Estimates, from a fitted model

For each compound: ML-estimated band gap [eV]; ML-estimated indentation hardness [GPa]; ML-estimated Debye temperature [kelvin]
ZnSc2O4, 5.06 10.0 600
Ag2HgSnS4, 1.38 1.26 180
BaCoSF, 1.27 2.99 290
Ca2CuBr0.06Cl1.94O2, 2.08 3.36 340
BaCu2O3 (Cmcm, no. 63), 1.15 4.60 310
Ge(AlO2)2, 4.57 8.9 520
H30Ga2PtN10Cl10, 3.23 1.00 280
Ho2GeO5, 5.50 7.3 380
Zn0.3Ga0.37P0.7S0.63, 1.81 4.69 350
Na2Mo2Se2O11, 3.47 2.54 310
PAsS3 (P2_1/c, no. 14), 2.60 0.59 200
Sr0.0148Al0.1In0.53Ga0.3552As, 0.93 4.70 270
Ho2O1.2S0.8Se, 3.14 5.1 310
Cs2ZnGe3O8, 5.00 4.79 290
Sr2SeS, 3.95 2.04 290
KCuCl4, 1.94 0.75 170
Gd1.98Y0.02Mo4O15, 3.60 4.31 330
GdBrWO4, 3.56 3.82 250
Sr2C(NI)2, 4.21 1.58 170
Mg(ScO2)2, 5.87 10.1 680
Ba0.5Sr0.5NaGaSe3 (Pnma, no. 62), 2.62 1.94 210
CsZr3HgN3O3, 2.53 7.5 300
Li2MgGe, 0.88 3.20 460
Te3.6HgCu2SiS0.4, 0.92 2.20 200
RbTlO2, 2.38 2.28 260
MgTe0.95S0.05, 3.45 1.05 200
Zn0.76Ca0.24Te, 2.01 1.39 180
AgTeSe3 (P4_2/mnm, no. 136), 1.08 1.17 160
ScNb(HgO3)2, 3.10 5.7 320
FeAl1.3In0.7Se2S2, 1.55 2.93 240
LuSI (Pmmn, no. 59), 3.68 1.72 160
Ta2Zn0.06Co0.94O6 (P4_2/mnm, no. 136), 3.22 9.1 470